| formula | space group | theory | valence-band spin-splitting energy [meV] |
|---|---|---|---|
| triclinic PbDyNbO$_5$ | P$\bar{1}$, triclinic | ML-r2SCAN + SOC | 0.0 |
| orthorhombic InSbO$_3$ | Pnma, orthorhombic | ML-r2SCAN + SOC | 0.0 |
| orthorhombic SrDy$_2$MgCu$_2$Ge$_2$Te$_8$ | Pnma, orthorhombic | ML-r2SCAN + SOC | 0.0 |
| rhombohedral LiY$_2$TaO$_6$ | R3, rhombohedral | ML-r2SCAN + SOC | 12.6 |
| tetragonal SrSnF$_4$ | P4/nmm, tetragonal | ML-r2SCAN + SOC | 0.0 |
| RbLi2AlO3 | C2/m | ML-r2SCAN + SOC | 0.0 |
| ScAlSe3 | Cmc21 | ML-r2SCAN + SOC | 0.1 |
| orthorhombic K$_3$IO$_5$ | Cmcm, orthorhombic | ML-r2SCAN + SOC | 0.0 |